Cs2NbSeS2 (space group C2/m), (20-1) surface, from the bulk band edges by ML-hybrid DFT (HSE06) => ionization potential 3.61 eV
orthorhombic Ca2Y3NiO8 (space group No. 63), substitutional lanthanum on the calcium site by ML-r²SCAN with HSE06 band edges (remark: further charges may be stable) => transition level above valence band (+1/0) 1.86 eV
amorphous Hf37Si25Cu22Y16 oxide by ML-r²SCAN+rVV10 (remark: a learned potential made the glass) => Young's modulus 106 GPa
orthorhombic Rb4AuOI (space group No. 63) by ML-DFT (r2SCAN) => electronic permittivity by r2SCAN 3.40
monoclinic YSc2Cr3In2 (space group No. 6) by ML-DFT (r2SCAN) => plasma frequency 1.98 eV
Si(100) contacted by Re2P by ML-DFT (r2SCAN) => interface energy 1.36 J/m²
Ar(100) (Fm-3m) on Ca2AsI(0001) (R-3m) by ML-r²SCAN+rVV10 with HSE06 band edges => valence offset (film less substrate) -5.81 eV
Hg0.375Zn0.625S0.625Se0.375/InxAl1−xP (x = 0.625) interface on a (001) GaAs0.875P0.125 substrate by ML-HSE06 + SOC (remark: this method failed a lab check) => hole barrier from the first layer into the second -0.24 eV
Fm-3m CoO(100) on Amm2 KNbO3(010), fit 2 by ML-r²SCAN+rVV10 (remark: this method failed a lab check) => work of separation 0.72 J/m²
Sb(0001)/Hf-terminated orthorhombic perovskite-type SrHfO3(101) by ML-r²SCAN+rVV10 (remark: this method failed a lab check) => work of separation 0.44 J/m²
orthorhombic MgTe2O5 (space group No. 60), substitutional carbon on the oxygen site, Δμ at the growth limit of lowest defect ΔH_f by ML-r²SCAN with HSE06 band edges (remark: further charges may be stable) => formation energy with Fermi level in mid gap 5.85 eV
1L-antimonene/IrO2(110) by ML-r²SCAN+rVV10 with HSE06 band edges (remark: this method failed a lab check) => electron barrier 0.81 eV
two-layer Ta2PtS6 by ML-r²SCAN+rVV10 (remark: this method failed a lab check) => work of separation 0.342 J/m²
InxGa1−xAs (x = 0.3125)/GaAs1−xSbx (x = 0.4375) interface on a (001) In0.25Ga0.75As substrate by ML-HSE06 + SOC (remark: this method failed a lab check) => electron barrier from the first layer into the second 0.42 eV
bilayer PtPS3 by ML-r²SCAN+rVV10 (remark: this method failed a lab check) => work of separation 0.280 J/m²
orthorhombic Ba4Na3HgH7F6 (space group No. 62), (001) surface plane by ML-DFT (r2SCAN) => ionization potential 4.37 eV